Output of a DFT surrogate for materials that may not exist (not first-principles results).

* triclinic CsMnAs12H6IrOs3 in P-1: ML-r²SCAN electronic permittivity 11.8
* SiBTiON glass (20.7 at.% Si, 13.5 at.% B, 3.4 at.% Ti, 50.6 at.% O and 11.9 at.% N): ML-r²SCAN with HSE06's shift (remark: a learned potential made the glass; this method failed a lab check) estimated Tauc gap 4.18 eV
* stack of two VMoTe4 monolayers: ML-r²SCAN+rVV10 (remark: this method failed a lab check) work of separation 0.358 J/m²
* Sr0.5Ca0.5Zr0.75Ti0.25O3–BaxSr1−xTiO3 (x = 0.5) heterointerface, strained to SrTiO3 (001): an ML model of a dielectric-dependent hybrid + SOC (remark: this method failed a lab check) hole barrier from the first layer into the second -0.67 eV
* monoclinic Li5Ho6CuO12 in P21/m, (110) slab: ML-r²SCAN+rVV10 (remark: 4f levels left out) ionization energy 4.12 eV
* tetragonal Cd2HgZnSe4 in I-42m: ML-r²SCAN+rVV10, without spin-orbit coupling, averaged at 300 K, over all directions mean hole mass 0.65 mₑ
* RbKCl6 in Pbca: ML-r²SCAN+rVV10 hole mass 5.8 m_e
* Zr5Ta5IrRu8W in P4/mmm: ML-r²SCAN bulk modulus 231 GPa
* P-3m1 La2O3(0001) on F-43m ZnSe(110): ML-r²SCAN+rVV10 (remark: this method failed a lab check) work of separation 0.89 J/m²
* orthorhombic Mn2ZrWO8 in Cmmm: ML-HSE06 electronic permittivity 5.16
* C15 ZrW2 (100) covered by orthorhombic ScGe2 (010): ML-r²SCAN+rVV10 (remark: this method failed a lab check) work of separation 4.77 J/m²
* rhombohedral Ag3Sc3HfSe8 in R-3m: ML-r²SCAN electronic permittivity by r2SCAN 9.0
* orthorhombic Y6Th6Co9SnPd5 in Pmma: ML-PBEsol phonon-limited resistivity at 300 K 60 μΩ cm
* orthorhombic TiZn21SiPd10 in Imma, (110) slab: an ML model of the study of adsorption in HSE06 (starting from r²SCAN's structures) adsorption energy of S by HSE06 -1.60 eV
* amorphous Mg48Zr35Hf17 oxide: ML-r²SCAN with HSE06's shift (remark: a learned potential made the glass; this method failed a lab check) estimated Tauc gap 5.38 eV
* hexagonal LuReC2 in P63/mmc: ML-PBEsol phonon-limited resistivity at 300 K 52 μΩ cm
* In0.1875Al0.625Ga0.1875As–Ge heterointerface, strained to GaSb (110): ML-HSE06 + SOC (remark: this method failed a lab check) electron barrier from the first layer into the second -0.63 eV
* Bi in Ni at 400 K: ML-r²SCAN free energy of segregation to grain boundaries -1.16 eV
* hexagonal Mo3C2P in P-6m2: ML-r²SCAN plasma frequency 4.65 eV
* H-W-N glass (23 at.% W and 15 at.% N, balance H, 2.170 g/cc): ML-r²SCAN (remark: a learned potential made the glass) static dielectric constant 10.8
* amorphous Bi oxynitride with 65% N: ML-r²SCAN with HSE06's shift (remark: a learned potential made the glass; this method failed a lab check) estimated Tauc gap 1.74 eV
* rhombohedral Y16Hf15SbO56 in R-3m, (10-14) slab: ML-r²SCAN surface energy 1.41 J/m2
* amorphous Te50Ge40Ti10 oxide: ML-r²SCAN (remark: a learned potential made the glass) static dielectric constant 14.4
* amorphous Si28As10Se50S12: ML-r²SCAN+D3 (remark: a learned potential made the glass) formation energy -0.35 eV/atom
* Au3In/GaN (000-1) metal-semiconductor junction: ML-r²SCAN interface energy 1.00 J/m²
* Fd-3m TiW(110) [bcc (110)] on Pnma ThSe2(001): ML-r²SCAN+rVV10 with HSE06 band edges (remark: this method failed a lab check) electron barrier -0.04 eV
* ErGa2/ZnO (0001) metal-semiconductor junction: ML-r²SCAN with HSE06 band edges (remark: this method failed a lab check; 4f levels left out) electron barrier -0.84 eV
* tetragonal Cs2Cd2Te3 in I4/m, (100) slab, from the bulk band edges: ML-HSE06 ionization energy 4.62 eV
* tantalum zirconium scandium yttrium oxide glass (Ta0.4Zr0.22Sc0.19Y0.19O2.01): ML-r²SCAN with HSE06's shift (remark: a learned potential made the glass; this method failed a lab check) estimated Tauc gap 4.93 eV
* AgAlO2 in P63/mmc, (20-23) surface: ML-r²SCAN ionization energy 5.03 eV
* ScAlZrSiON glass (21.6 at.% Sc, 15 at.% Al, 6.2 at.% Zr, 1.3 at.% Si, 28.6 at.% O and 27.4 at.% N): ML-r²SCAN+rVV10 (remark: a learned potential made the glass) Young's modulus 155 GPa
* SrCdP4O12 in P21/c: ML-r²SCAN formation energy -2.48 eV/atom